ML estimates for real and hypothetical materials:

Formula	Space group	Case	Method	Remark	Result
AlSb	F-43m	-	ML-r2SCAN+rVV10, quasi-harmonic to first order	-	r²SCAN orientation-averaged coefficient of linear thermal expansion at 300 K 4 10⁻⁶/K
K0.5Ag0.5TaO3/LaSc0.25In0.75O3 on Ba0.5Pb0.5Hf0.25Sn0.75O3(001)	-	-	an ML model of a dielectric-dependent hybrid + SOC	this method failed a lab check	valence band step from LaSc0.25In0.75O3 to K0.5Ag0.5TaO3 0.2 eV
stack with a mixed oxide of aluminum (50%) and tellurium (50%) between amorphous SiO2 and amorphous HfO2	-	-	ML-r²SCAN	a learned potential made the glass; this method failed a lab check; the HfO2 is largely crystalline	shift in threshold voltage -0.37 V
Co3Zn4	R-3m, no. 166	point defect V_Zn^0, Zn-rich limit	ML-r²SCAN	-	defect formation enthalpy ΔH_f 1.1 eV